Neural-network predictions (not first-principles results).

Compound, Space group, Case, Theory, Remark, Result
I4/mmm NbGa3(101) on I-42d AgGaTe2(110), -, -, ML-r2SCAN+rVV10 with HSE06 band edges, this method failed a lab check, barrier height ΦBn 0.40 eV
ordered Mg0.8Hg0.2Se, Cmc2_1, -, "ML-r2SCAN, quasi-harmonic to first order", -, r²SCAN orientation-averaged coefficient of linear thermal expansion at 300 K 5.3 10⁻⁶/K
VCaOSe2, C2/m, -, ML-r2SCAN, -, shear modulus of elasticity 39.6 GPa
TiFe2 on GaAs(001), -, -, ML-r2SCAN, -, specific interface energy γi 1.66 J m⁻²
CsCr5SbAuS9, P-1, -, ML-r2SCAN and r2SCAN+rVV10, -, low-frequency dielectric constant 14.3
MoSe2 monolayer contacted by TaN(110), -, -, ML-r2SCAN+rVV10 with HSE06 band edges, this method failed a lab check, barrier height ΦBn 0.57 eV
KSc(SeO4)2, P-1, -, ML-r2SCAN, -, shear modulus of elasticity 23.4 GPa
Ga12Si8S58Te22 glass, -, -, an ML model of a learned potential, -, mass density ρm 3.34 g cm⁻³
CdCN2, R-3m, -, ML-r2SCAN, without LO-TO splitting, maximum zone-center phonon frequency (no LO-TO splitting) 2034 cm-1
a-Al2O3–crystalline Ni3Al interface, -, -, ML-r2SCAN, a learned potential made the glass, work of separation W_sep without relaxation 1.51 J m⁻²
GaHfO, P4/nmm, -, ML-r2SCAN, -, bulk modulus B 145 GPa
ScTa2Ni7Ag4, I-4m2, -, ML-r2SCAN, -, ΔEf -0.13 eV atom⁻¹
SrZr0.75Hf0.25O3/Ba0.5Ca0.5ZrO3 on KTaO3(001), -, -, an ML model of a dielectric-dependent hybrid + SOC, this method failed a lab check, CBO (Ba0.5Ca0.5ZrO3 − SrZr0.75Hf0.25O3) -0.38 eV
amorphous Y43Si32La25 oxide, -, -, ML-HSE06, a learned potential made the glass, predicted bandgap with tail states 5.47 eV
Ag, P6_3/mmc, dilute Sn impurity, ML-r2SCAN, -, solution energy E_sol (elemental solute reference) 0.04 eV
AuRh2Ba3, Cmmm, -, ML-r2SCAN, -, shear modulus of elasticity 15.6 GPa
"orthorhombic BaTiO3(100) with a Na(111) overlayer, lattice match 3", -, -, ML-r2SCAN+rVV10, this method failed a lab check, work of separation 1.37 J m⁻²
Mg2Al9Si4Pt3, Amm2, (010) surface, ML-r2SCAN, -, work function 4.23 eV
cubic PbTiO3(100) covered by BaTe2(101), -, -, ML-r2SCAN+rVV10 with HSE06 band edges, -, VBO (BaTe2 − PbTiO3) 2.26 eV
amorphous Al60Sb40 oxynitride with 35% N, -, -, ML-HSE06, a learned potential made the glass, predicted bandgap with tail states 3.00 eV
CsZn2LaO3Cl2, I2_12_12_1, -, ML-r2SCAN, -, mh* 2.08 mₑ
SrSn0.5Hf0.5O3/SrSn0.25Hf0.75O3 interface on a (001) PbZr0.25Sn0.75O3 substrate, -, -, an ML model of a dielectric-dependent hybrid + SOC, this method failed a lab check, CBO (SrHf0.75Sn0.25O3 − SrHf0.5Sn0.5O3) -0.04 eV
RhFeNp, Pnma, -, ML-r2SCAN+rVV10, -, bulk modulus B 122 GPa
TaAlO4, I4_1/a, -, ML-r2SCAN, -, low-frequency dielectric constant 23.7
Ga0.6875Al0.3125As/In0.4375Al0.125Ga0.4375P interface on a (001) InP substrate, -, -, ML-HSE06 + SOC, this method failed a lab check, VBO (Al0.3125Ga0.6875As − In0.4375Al0.125Ga0.4375P) 0.31 eV
Tc3Co5ZnTi, P2/c, -, ML-r2SCAN, -, shear modulus of elasticity 94 GPa
film of V(110) on NbSi2(0001) (C40 type), -, -, ML-r2SCAN+rVV10, this method failed a lab check, work of separation 5.09 J m⁻²
Nb8RbCs7N16, R3, -, ML-r2SCAN, -, predicted Eg 2.32 eV
GaLi4Si2As5, Pna2_1, -, ML-r2SCAN, without LO-TO splitting, maximum zone-center phonon frequency (no LO-TO splitting) 452 cm-1
film of Mo(100) on LaSF(001), -, -, ML-r2SCAN+rVV10 with HSE06 band edges, this method failed a lab check, barrier height ΦBn -0.14 eV
Re3TlSe4Cl2, P-1, Se vacancy, ML-r2SCAN+rVV10 with HSE06 band edges, further charges may be stable, charge-state transition level (+1/0) referenced to the VBM 0.44 eV
Im-3m Ra(110) on Fm-3m Mg2Si(110), -, -, ML-r2SCAN+rVV10 with HSE06 band edges, this method failed a lab check, barrier height ΦBn 0.03 eV